Estimates, from a fitted model

# ML-estimated band-gap energy [electron volts]
RbCa0.97Tm0.03Br3 = 6.34
Tl3Ag5O = 0.86
GdCsI3 = 1.51
NaSnCuSe3 = 1.23
MgCs2Ge3Te8 = 0.97
Mo2K3AgO8 = 3.49
ZnRb2Ge2O6 = 4.72
Zr0.8Ge0.2TiO4 = 3.65
Ca8Cr3Fe3Se2O26 = 1.81
Mg0.97Ca0.03Br2 = 6.24
AgInSe1.7S0.3 = 1.35
terbium(III) selenide = 1.77
Ba0.92Ca0.08Se = 3.38
Li7.96Cs0.04N2Te = 2.77
Fe12Mg2Sr2O22 = 1.98
PtK2Se2 [Immm] = 1.55
Lu0.83Pr0.17PO4 = 8.23
Fe0.03Mo0.97S2 = 1.80
ZrS1.69Te0.31 = 1.02
Bi0.3Sb1.7Se2.73S0.27 = 1.03
Rb2CeP2O8 = 2.52
KPrSe1.4Te0.6O8 = 3.86
RbLa0.15Y0.85Te2O6 = 3.63
GeS0.99I0.01 = 1.62
CdEuSiSe4 = 2.42
Mg6O5F2 = 7.65
K3GeO4F3 = 4.87
Co1.85Ni0.15O3 = 1.29
In1.82Al0.18CuS3.5 = 1.54
Zn0.02Cd0.98S = 2.45
Sn4K3Ge2BrO9 = 3.08
Ag2CdSn0.5Ge0.5Te4 = 0.67